Machine-learning estimates, not calculations

Compound, Functional, Remark, Work of separation (WoS) [J/m^2]
orthorhombic YGe₃(010)/cubic InAs(100) stack, ML-predicted r²SCAN+rVV10, this method failed a lab check: work of separation, 1.92
hexagonal Ta₄AlC₃(0001)/monoclinic TaAs₂(201̄) stack, ML-predicted r²SCAN+rVV10, -, 3.61
orthorhombic Ti₉Se₂(010)/tetragonal Ta₄N₅(001) stack, ML-predicted r²SCAN+rVV10, -, 2.48
P63/mmc LaSeF(10-14) on F-43m ZnTe(100), ML-predicted r²SCAN+rVV10, -, 0.6
cubic PrMg(110)/rhombohedral LaAlO₃(112̄0) stack, ML-predicted r²SCAN+rVV10, this method failed a lab check: work of separation, 2.04
I4/mmm NbPd3(001) on P63/mmc WSe2(0001), ML-predicted r²SCAN+rVV10, this method failed a lab check: work of separation, 1.32
tetragonal TaP(001)/tetragonal RbAlF₄(001) stack, ML-predicted r²SCAN+rVV10, this method failed a lab check: work of separation, 0.28
Pm-3m HfRu(100) on P42/mnm MgSb2O6(100), ML-predicted r²SCAN+rVV10, this method failed a lab check: work of separation, 4.69